Predictions of a model fitted to DFT for real and hypothetical materials (not simulated directly).

$\mathrm{H_{i}}$ in NbOF$_{3}$ (space group Cmcm, No. 63) was studied in ML-r²SCAN+rVV10 with HSE06 band edges (remark: further charges may be stable), where its transition level above valence band (+1/0) equals 3.95 eV.
Within ML-HSE06, $\mathrm{Ba_{i}}$ in Ba$_{3}$AlP$_{3}$ (space group Cmce, No. 64) (remark: further charges may be stable) is found to have a transition level above valence band (+1/0) of 1.45 eV.
Within ML-r²SCAN with HSE06 band edges, Tl on Bi's site in TlBiSe2 (space group R-3m) (remark: further charges may be stable) is found to have a transition level above valence band (+1/0) of 0.04 eV.
Within ML-r²SCAN with HSE06 band edges, $\mathrm{Zn_{Sc}}$ in Sr$_{2}$ScGaS$_{5}$ (space group Cmc2$_{1}$, No. 36) (remark: further charges may be stable) is found to have a transition level above valence band (+1/0) of 0.56 eV.
Y on Ga's site in YGaO3 (space group R-3c) was studied in ML-r²SCAN with HSE06 band edges (remark: further charges may be stable), where its transition level above valence band (+1/0) equals 0.82 eV.
$\mathrm{Th_{Sn}}$ in TiSnO$_{3}$ (space group P2$_{1}$/m, No. 11) was studied in ML-HSE06 (remark: further charges may be stable), where its transition level above valence band (+1/0) equals 2.54 eV.
Cl on O's site in Sr(NO3)2 (space group Pa-3) was studied in ML-r²SCAN with HSE06 band edges (remark: further charges may be stable), where its transition level above valence band (+1/0) equals 2.38 eV.
$\mathrm{Cu_{i}}$ in MgMoO$_{4}$ (space group P2/c, No. 13) was studied in ML-DD-RSH-CAM (remark: further charges may be stable), where its transition level above valence band (+1/0) equals 4.15 eV.
Within ML-HSE06, N on S's site in MgCd7S8 (space group P3m1) (remark: further charges may be stable) is found to have a transition level above valence band (+1/0) of 0.37 eV.
Mg on Cu's site in KCu2NbSe4 (space group Ama2) was studied in ML-r²SCAN+rVV10 with HSE06 band edges (remark: further charges may be stable), where its transition level above valence band (+1/0) equals 1.49 eV.
Within ML-r²SCAN with HSE06 band edges, $\mathrm{V_{P}}$ in Ca$_{3}$Ge$_{2}$P$_{4}$ (space group P2$_{1}$/c, No. 14) (remark: further charges may be stable) is found to have a transition level above valence band (+1/0) of 1.38 eV.
Within ML-r²SCAN with HSE06 band edges, $\mathrm{C_{O}}$ in Bi$_{2}$P$_{4}$O$_{13}$ (space group C2/c, No. 15) (remark: further charges may be stable) is found to have a transition level above valence band (+1/0) of 2.60 eV.
Within ML-r²SCAN with HSE06 band edges, S on Bi's site in SrBi2O6 (space group P-31m) (remark: further charges may be stable) is found to have a transition level above valence band (+1/0) of 2.28 eV.
Y on Al's site in AgBe2AlTe4 (space group I-42m) was studied in ML-HSE06 (remark: further charges may be stable), where its transition level above valence band (+1/0) equals 0.01 eV.
Within ML-r²SCAN with HSE06 band edges, $\mathrm{Li_{i}}$ in K$_{2}$CO$_{3}$ (space group C2/c, No. 15) (remark: further charges may be stable) is found to have a transition level above valence band (+1/0) of 4.94 eV.
Within ML-HSE06, Sb substituting for S (Sb_S) in monoclinic Ag2HgSnTe3S (space group Cm, #8) (remark: further charges may be stable) is found to have a transition level above valence band (+1/0) of 0.15 eV.